Estimates, from a fitted model

Columns: ML-estimated fundamental gap [electron volts]; ML-estimated Knoop hardness [GPa]; ML-estimated high-frequency relative permittivity; ML-estimated melting point [K]
K3In2Bi5Se12 is 1.06, 0.91, 10, 970
CsYHgS3 is 3.17, 1.54, 5.1, 1300
NaP2IN2Cl4 is 3.44, 1.07, 3.2, 430
Cd3P4H20C4N2O12 is 5.04, 1.59, 2.6, 650
In9.5Bi16.5S38 is 1.36, 1.54, 10, 1100
Cd0.75Ga0.1Al2Ag0.2Te4 is 1.86, 2.20, 7.1, 1200
CsEuLu2PrSe6 is 1.65, 2.26, 5.7, 1700
BeCrCu2Te4 is 0.61, 2.60, 11, 1100
LiSi2N2.97As0.03 is 6.02, 17.7, 4.0, 1800
La2Zn0.8Mg0.2IrO6 is 0.79, 9.2, 6.5, 1800
Ba2MoSe4 is 0.78, 1.96, 7.3, 1500
CsMg4In5Se12 is 2.20, 2.01, 5.4, 1200
Ca0.9Co0.1F2 is 6.20, 2.82, 2.1, 1400
Co(SnP)3 is 0.48, 4.33, 22, 1000
Hg3P0.08As0.92S4Cl is 2.48, 0.90, 6.5, 800
F9RhNa3I3 is 2.18, 1.57, 2.7, 570
Ag1.43Cu0.57S4SnZn is 1.63, 2.35, 6.6, 1200
Y3MgAlS7 is 3.09, 4.84, 5.6, 1600
FeGe(SO3)3 is 3.19, 4.28, 3.1, 760
Ba2BBiS5 is 2.17, 1.82, 5.8, 1300
TlZn5Br11 is 4.28, 0.72, 3.5, 660
Sr3Al3GaN6 is 3.26, 10.0, 4.8, 1900
Bi0.43In1.57Se2.73S0.27 is 1.28, 1.44, 10, 1100
RbMg3.96Zn0.04Ga5Se12 is 2.64, 2.70, 5.3, 1200